Surrogate-model predictions for materials that may not exist

ML-r2SCAN run on orthorhombic MgAlO₄B in Pmc2₁, No. 26 finished: ε(0) = 8
ML-r2SCAN run on bcc W, rhodium dissolved at low concentration finished: solution enthalpy referenced to the pure solute element = 1.0 eV
ML-r2SCAN run on a-Si₂₇.₅Al₁₁.₈O₃₆.₄N₂₄.₃ (remark: a learned potential made the glass) finished: formation energy = -2.1 eV/atom
ML-r2SCAN run on (001) monoclinic Pd₅Li₇ surface in C2/m, No. 12 finished: surface energy γ = 0.9 J/m2
ML-RPBE run on (221) cubic Co₃La surface in Pm3̄m, No. 221 finished: RPBE adsorption energy of H = -0.5 eV
ML-r2SCAN run on a-HfO₂ with a CuSn overlayer (remark: a learned potential made the glass; this method failed a lab check) finished: effective work function = 4.3 eV
ML-HSE06 run on orthorhombic FeCu₃Se₄ in Pmn2₁, No. 31 finished: estimated electronic band gap = 0.0 eV
ML-r2SCAN+rVV10 run on monolayer GaS on AuIn2(111) finished: unrelaxed work of separation W_sep = 0.3 J/m2